Predictions of a model fitted to DFT (not first-principles results)

[ML-r2SCAN+rVV10 with HSE06 band edges] cubic CdS(110) deposited on orthorhombic FeAs2(001): VBO (CdS − FeAs2) = -1.08 eV
[ML-r2SCAN+rVV10 with HSE06 band edges] cubic KF(100) deposited on tetragonal BaZrN2(001), coincidence cell 2: VBO (KF − BaZrN2) = -5.67 eV
[ML-r2SCAN+rVV10 with HSE06 band edges] tetragonal AlGaAs2(001) [zincblende (100)] deposited on rhombohedral GaGeTe(0001): VBO (AlGaAs2 − GaGeTe) = 0.16 eV
[ML-r2SCAN+rVV10 with HSE06 band edges] monoclinic CaAl4O7(110) deposited on tetragonal Si3Ge(112) [diamond structure (110)]: VBO (CaAl4O7 − Si3Ge) = -4.02 eV
[ML-r2SCAN+rVV10 with HSE06 band edges] orthorhombic GeAsSe(001) deposited on cubic CsPbF3(100): VBO (GeAsSe − CsPbF3) = -1.34 eV
[ML-r2SCAN+rVV10 with HSE06 band edges] cubic Li2Se(111) deposited on tetragonal SrS2(112): VBO (Li2Se − SrS2) = -0.96 eV
[ML-r2SCAN+rVV10 with HSE06 band edges] orthorhombic GeS(001) deposited on trigonal CaZn2P2(0001): VBO (GeS − CaZn2P2) = -0.56 eV
[ML-r2SCAN+rVV10 with HSE06 band edges] P63/mmc WS2(0001) on Cmcm TlI(010): VBO (WS2 − TlI) = -0.19 eV
[ML-r2SCAN+rVV10 with HSE06 band edges] tetragonal Ba2ZnN2(101) deposited on rhombohedral CuCrO2(1-102): VBO (Ba2ZnN2 − CuCrO2) = 1.07 eV
[ML-r2SCAN+rVV10 with HSE06 band edges] cubic RbBr(100) deposited on orthorhombic Bi2S3(100): VBO (RbBr − Bi2S3) = -0.85 eV
[ML-r2SCAN+rVV10 with HSE06 band edges] cubic GaP(110) deposited on cubic LaAlO3(110), coincidence cell 2: VBO (GaP − LaAlO3) = 3.33 eV
[ML-r2SCAN+rVV10 with HSE06 band edges] tetragonal LaOBr(001) deposited on tetragonal Ba2ZrO4(001): VBO (LaOBr − Ba2ZrO4) = -2.76 eV
[ML-r2SCAN+rVV10 with HSE06 band edges] orthorhombic In4Se3(010) deposited on tetragonal ZnSnAs2(110): VBO (In4Se3 − ZnSnAs2) = 0.03 eV
[ML-r2SCAN+rVV10 with HSE06 band edges] monoclinic InNbO4(110) deposited on tetragonal CuGaS2(101), coincidence cell 2: VBO (InNbO4 − CuGaS2) = -2.85 eV
[ML-r2SCAN+rVV10 with HSE06 band edges] tetragonal Si3Ge(112) [diamond structure (110)] deposited on cubic CaO(100), coincidence cell 2: VBO (Si3Ge − CaO) = 3.07 eV
[ML-r2SCAN+rVV10 with HSE06 band edges] Cmce KO(110) on Pnma Sb2S3(100): VBO (KO − Sb2S3) = 0.18 eV
[ML-r2SCAN+rVV10 with HSE06 band edges] tetragonal BiOBr(001) deposited on trigonal BaMg2As2(10-11): VBO (BiOBr − BaMg2As2) = -3.31 eV
[ML-r2SCAN+rVV10 with HSE06 band edges] rhombohedral BaGeF6(11-20) deposited on monoclinic BaO2H2(10-1), coincidence cell 2: VBO (BaGeF6 − BaO2H2) = -3.60 eV
[ML-r2SCAN+rVV10 with HSE06 band edges] cubic Rb3AuO(110) deposited on trigonal Ba3MgNb2O9(0001): VBO (Rb3AuO − Ba3MgNb2O9) = 1.47 eV
[ML-r2SCAN+rVV10 with HSE06 band edges] tetragonal Cu2CdGeSe4(001) deposited on rhombohedral Bi2Te3(0001): VBO (Cu2CdGeSe4 − Bi2Te3) = 0.41 eV
[ML-r2SCAN+rVV10 with HSE06 band edges] monoclinic V2O5(001) deposited on orthorhombic PbCl2(001): VBO (V2O5 − PbCl2) = -2.11 eV
[ML-r2SCAN+rVV10 with HSE06 band edges] P-3m1 Ba5Nb4O15(0001) on C2/m Zn2V2O7(110): VBO (Ba5Nb4O15 − Zn2V2O7) = 0.78 eV
[ML-r2SCAN+rVV10 with HSE06 band edges] tetragonal LiOH(001) deposited on tetragonal Bi2OS2(001): VBO (LiOH − Bi2OS2) = -1.35 eV
[ML-r2SCAN+rVV10 with HSE06 band edges] cubic Ca3BiN(110) deposited on cubic RuGe(100): VBO (Ca3BiN − RuGe) = 0.23 eV